Surrogate-model predictions

RuO$_{2}$ (110)/Sc$_{2}$O$_{2}$S (0001) interface
functional: ML-r2SCAN+rVV10
remark: this method failed a lab check: work of separation
work of interfacial separation: 0.89 J m⁻²

IrO$_{2}$ (100)/RuSb$_{2}$ (110) interface
functional: ML-r2SCAN+rVV10
remark: this method failed a lab check: work of separation
work of interfacial separation: 2.6 J m⁻²

trigonal SiO$_{2}$ (10$\bar{1}$0)/GdScO$_{3}$ (110) interface
functional: ML-r2SCAN+rVV10
work of interfacial separation: 3.17 J m⁻²

Ag (111) bonded to YAlO$_{3}$ (100)
functional: ML-r2SCAN+rVV10
remark: this method failed a lab check: a work of adhesion's change between two substrates
work of separation (WoS): 0.9 J m⁻²

Ta$_{3}$B$_{2}$ (100)/hexagonal CdS (11$\bar{2}$0) interface
functional: ML-r2SCAN+rVV10
remark: this method failed a lab check: work of separation
work of interfacial separation: 2.13 J m⁻²

Cu$_{3}$Au (111) bonded to B-terminated HfB$_{2}$ (0001)
functional: ML-r2SCAN+rVV10
remark: this method has passed no lab check, and failed one on pairs that react
work of separation (WoS): 3.61 J m⁻²

hexagonal CdS (0001)A/Bi$_{2}$Te$_{2}$S (0001) interface
functional: ML-r2SCAN+rVV10
work of interfacial separation: 0.25 J m⁻²

Nb (110)/RbSmSe$_{2}$ (10$\bar{1}$4) interface
functional: ML-r2SCAN+rVV10
remark: this method failed a lab check: work of separation
work of interfacial separation: 1.42 J m⁻²

P6/mmm YbSi2(11-20) on P-3m1 MgCl2(0001)
functional: ML-r2SCAN+rVV10
remark: this method failed a lab check: work of separation
work of interfacial separation: 0.31 J m⁻²

RhTe (10$\bar{1}$1)/hexagonal YSi$_{2}$ (10$\bar{1}$0) interface
functional: ML-r2SCAN+rVV10
work of interfacial separation: 2.36 J m⁻²

V$_{3}$Sb (111)/Pb$_{3}$O$_{4}$ (110) interface
functional: ML-r2SCAN+rVV10
remark: this method failed a lab check: work of separation
work of interfacial separation: 3.44 J m⁻²

Be (0001)/ScPt$_{3}$ (110) interface
functional: ML-r2SCAN+rVV10
work of interfacial separation: 4.52 J m⁻²

Sc(0001) on SrO(001) (rock salt structure)
functional: ML-r2SCAN+rVV10
remark: this method failed a lab check: a work of adhesion's change between two substrates
work of separation (WoS): 1.23 J m⁻²

Au (001) bonded to NaTaO$_{3}$ (010)
functional: ML-r2SCAN+rVV10
remark: this method failed a lab check: a work of adhesion's change between two substrates
work of separation (WoS): 0.62 J m⁻²

I4/m Ti5Te4(100) on Pnma GdAlO3(100)
functional: ML-r2SCAN+rVV10
remark: this method failed a lab check: work of separation
work of interfacial separation: 0.89 J m⁻²

TaIrTe$_{4}$ (001)/ZrTe (10$\bar{1}$0) interface
functional: ML-r2SCAN+rVV10
work of interfacial separation: 0.3 J m⁻²

Sb (0001) bonded to NbC (110)
functional: ML-r2SCAN+rVV10
remark: this method has passed no lab check, and failed one on pairs that react
work of separation (WoS): 1.39 J m⁻²

Cu$_{2}$HgSiTe$_{4}$ (110)/RbDyS$_{2}$ (10$\bar{1}$4) interface
functional: ML-r2SCAN+rVV10
work of interfacial separation: 0.52 J m⁻²

ZnIn$_{2}$Te$_{4}$ (100)/Co$_{3}$O$_{4}$ (100) interface
functional: ML-r2SCAN+rVV10
work of interfacial separation: 1.31 J m⁻²

Pt (111)/Ag$_{2}$O (100) interface
functional: ML-r2SCAN+rVV10
remark: this method failed a lab check: work of separation
work of interfacial separation: 2.46 J m⁻²

Zr (10$\bar{1}$1)/Rb$_{2}$PtS$_{2}$ (011) interface
functional: ML-r2SCAN+rVV10
remark: this method failed a lab check: work of separation
work of interfacial separation: 1.25 J m⁻²

Hf (0001) bonded to AlN (10$\bar{1}$0)
functional: ML-r2SCAN+rVV10
remark: this method failed its lab check
work of separation (WoS): 2.84 J m⁻²

Au(001) on MgAl2O4(001) (spinel structure)
functional: ML-r2SCAN+rVV10
remark: this method failed a lab check: a work of adhesion's change between two substrates
work of separation (WoS): 0.73 J m⁻²

P213 RuSi(110) on Fm-3m CaF2(110)
functional: ML-r2SCAN+rVV10
work of interfacial separation: 0.57 J m⁻²

MgAg (110)/ScGe (001) interface
functional: ML-r2SCAN+rVV10
work of interfacial separation: 1.56 J m⁻²

AuZn (100)/BaCO$_{3}$ (001) interface
functional: ML-r2SCAN+rVV10
remark: this method failed a lab check: work of separation
work of interfacial separation: 0.44 J m⁻²

YScO$_{3}$ (100)/cubic La$_{2}$O$_{3}$ (110) interface
functional: ML-r2SCAN+rVV10
work of interfacial separation: 1.6 J m⁻²

CoB (110)/Zr (0001) interface
functional: ML-r2SCAN+rVV10
work of interfacial separation: 4.8 J m⁻²

Co$_{2}$FeAl (110)/BiInO$_{3}$ (100) interface
functional: ML-r2SCAN+rVV10
remark: this method failed a lab check: work of separation
work of interfacial separation: 1.98 J m⁻²

P63/mmc WB2(10-12) on I41/amd LuPO4(110)
functional: ML-r2SCAN+rVV10
remark: this method failed a lab check: work of separation
work of interfacial separation: 0.93 J m⁻²

ThGe (100)/Na$_{2}$Te (111) interface
functional: ML-r2SCAN+rVV10
remark: this method failed a lab check: work of separation
work of interfacial separation: 0.6 J m⁻²

ZnV$_{2}$O$_{6}$ (001)/Ag$_{3}$AsS$_{4}$ (010) interface
functional: ML-r2SCAN+rVV10
work of interfacial separation: 0.4 J m⁻²